Estimated by a model fitted to DFT

{"compound": "P4/mmm CuAu(110) on Pnma IrSi(011)", "method": "surrogate r2SCAN+rVV10", "work of separation [J/m^2]": 2.7}
{"compound": "cubic HfW2(110)/loellingite FeAs2(010)", "method": "surrogate r2SCAN+rVV10", "remark": "this method failed a lab check: work of separation", "work of separation [J/m^2]": 3.7}
{"compound": "cubic LiBr(100)/rhombohedral NaN3(01-12)", "method": "surrogate r2SCAN+rVV10", "work of separation [J/m^2]": 0.3}
{"compound": "cubic BeSe(110)/cubic SrF2(110)", "method": "surrogate r2SCAN+rVV10", "work of separation [J/m^2]": 0.3}
{"compound": "face-centered cubic Pb(110)/tetragonal RuIn3(101)", "method": "surrogate r2SCAN+rVV10", "remark": "this method failed a lab check: work of separation", "work of separation [J/m^2]": 1.5}
{"compound": "Fd-3m LaNi2(110) on Pm-3m K3AuO(100)", "method": "surrogate r2SCAN+rVV10", "remark": "this method failed a lab check: work of separation", "work of separation [J/m^2]": 1.5}
{"compound": "P6422 TaSi2(10-10) on F-43m TiNiSn(110)", "method": "surrogate r2SCAN+rVV10", "remark": "this method failed a lab check: work of separation", "work of separation [J/m^2]": 3.1}
{"compound": "B2 LiTl(111)/α-Li2O(111)", "method": "surrogate r2SCAN+rVV10", "remark": "this method failed a lab check: work of separation", "work of separation [J/m^2]": 0.6}
{"compound": "hexagonal AuSn(0001)/α-V3S(110)", "method": "surrogate r2SCAN+rVV10", "work of separation [J/m^2]": 2.2}
{"compound": "hexagonal Nb3Se4(10-10)/antiperovskite Ti3AlC(110)", "method": "surrogate r2SCAN+rVV10", "work of separation [J/m^2]": 2.7}
{"compound": "delafossite PtCoO2(01-12)/D0a Cu3Al(100)", "method": "surrogate r2SCAN+rVV10", "work of separation [J/m^2]": 2.5}
{"compound": "trigonal Pr2O3(0001)/tetragonal Bi2O2Te(101)", "method": "surrogate r2SCAN+rVV10", "work of separation [J/m^2]": 0.7}
{"compound": "hexagonal Mg(10-11)/B3 BeTe(110)", "method": "surrogate r2SCAN+rVV10", "remark": "this method failed a lab check: work of separation", "work of separation [J/m^2]": 0.7}
{"compound": "F-43m GaAs(100) on Fd-3m C(100)", "method": "surrogate r2SCAN+rVV10", "work of separation [J/m^2]": 3.6}
{"compound": "body-centered cubic Mo(110)/orthorhombic VB(010)", "method": "surrogate r2SCAN+rVV10", "work of separation [J/m^2]": 6.1}
{"compound": "Pnma Sr2Ge(100) on Fm-3m BaTe(100)", "method": "surrogate r2SCAN+rVV10", "work of separation [J/m^2]": 0.7}